Surrogate-model predictions

When N on the O site paired with a Mn_i interstitial in β-Ga2O3 is calculated with ML-estimated HSE06 (remark: shallow levels aren't counted), the depth of the +1/0 level below the CBM is 0.96 eV.
We ran ML-estimated HSE06 on a complex of phosphorus substituting for oxygen and a tantalum atom occupying an aluminum site in α-Al2O3 (remark: shallow levels aren't counted) and found that its transition level below conduction band (+7/+5) is 7.92 eV.
When Te on O's site next to Ti on Hf's site in monoclinic HfO2 is calculated with estimated HSE06 (remark: shallow levels aren't counted), the CBM-referenced depth of ε(0/-1) is 1.8 eV.
When W at a site normally held by Ga directly beside substitutional Lu on the Ga site in wurtzite GaN is calculated with ML-predicted HSE06 (remark: shallow levels aren't counted), the CBM-referenced depth of ε(+3/+2) is 1.99 eV.
When one Pt atom in place of a host C atom as a nearest neighbour of H at an interstitial site in 3C-SiC is calculated with surrogate HSE06 (remark: shallow levels aren't counted), the charge transition level (0/-1) below the conduction band minimum is 0.51 eV.
When a nearest-neighbor pair of Si in place of one O atom and Ge replacing an In atom in bixbyite In2O3 (Ia-3) is calculated with ML-predicted HSE06 (remark: shallow levels aren't counted), the transition level below conduction band (+7/+5) is 1.76 eV.
When a single Cl interstitial with the N_O substitutional defect as its nearest neighbour in wurtzite ZnO is calculated with ML-predicted HSE06 (remark: shallow levels aren't counted), the +4/+3 transition level relative to the CBM (downward) is 2.49 eV.
We ran estimated HSE06 on the 1NN complex of Y at a site normally held by Mg with the C_O substitutional defect in rock-salt MgO (remark: shallow levels aren't counted) and found that its transition level below conduction band (+3/+2) is 4.8 eV.
We ran ML-estimated HSE06 on the Sr_Si-F_i pair in α-quartz SiO2 (P3221) (remark: shallow levels aren't counted) and found that its ε(+2/+1) measured down from the conduction band edge is 7.5 eV.
We ran ML-HSE06 on the Ge_Al substitutional defect paired with a single I atom replacing N at nearest-neighbour distance in wurtzite AlN (P63mc) (remark: shallow levels aren't counted) and found that its +3/+1 transition level relative to the CBM (downward) is 2.57 eV.
When Nb on the Be sublattice in the first coordination shell of the F-on-O substitution in wurtzite BeO is calculated with surrogate HSE06 (remark: shallow levels aren't counted), the depth of the +4/+3 level below the CBM is 7.84 eV.
When the nearest-neighbour configuration of a vacant O site and one Zn atom in place of a host La atom in hexagonal La2O3 is calculated with ML-estimated HSE06 (remark: shallow levels aren't counted), the distance of the +2/+1 level below the conduction band is 4.56 eV.